Estimated by a model fitted to DFT

compound, method, remark, work of separation [J/m²]
BaNbO₃ (100) on a HfIr₃ (100) substrate, estimated r²SCAN+rVV10, -, 4
interface between CuZn (110) and rutile-structured SiO₂ (110), estimated r²SCAN+rVV10, this method failed a lab check: a work of adhesion's change between two substrates, 0.6
Pm-3m LuPd(100) on P42/mcm AgTaF6(001), estimated r²SCAN+rVV10, this method failed a lab check: work of separation, 2.1
F-43m HoAuSn(110) on Pm-3m TlBr(110), estimated r²SCAN+rVV10, -, 1
V₂MoO₈ (010) on a hexagonal CdS (101̄0) substrate, estimated r²SCAN+rVV10, -, 0.8
YB₄ (100) on a ScPt (111) substrate, estimated r²SCAN+rVV10, -, 2.7
Nb₅Se₄ (110) on a ScGe (010) substrate, estimated r²SCAN+rVV10, -, 1.3
interface between Y (0001) and YB-terminated YB₂ (112̄1), estimated r²SCAN+rVV10, "this method has passed no lab check, and failed one on pairs that react", 2.8
P-6m2 ZrTe(10-10) on Cmcm InI(111), estimated r²SCAN+rVV10, this method failed a lab check: work of separation, 0.3
HgF₂ (110) on a MnF₂ (110) substrate, estimated r²SCAN+rVV10, -, 0.8
interface between Cu (001) and LiNbO₃ (112̄0), estimated r²SCAN+rVV10, this method failed a lab check: a work of adhesion's change between two substrates, 0.9
Ir₄Si₅ (001) on a Ba₂OTe (001) substrate, estimated r²SCAN+rVV10, this method failed a lab check: work of separation, 0.7